Estimates for ideal, clean interfaces

{"compound": "Cr₂AlC(0001) on RbO(011)", "method": "ML-predicted r2SCAN+rVV10", "remark": "this method failed a lab check: work of separation", "work of interfacial separation [J m⁻²]": 0.78}
{"compound": "hexagonal ZnS(10-10) on KLaO₂(0001)", "method": "ML-predicted r2SCAN+rVV10", "work of interfacial separation [J m⁻²]": 0.3}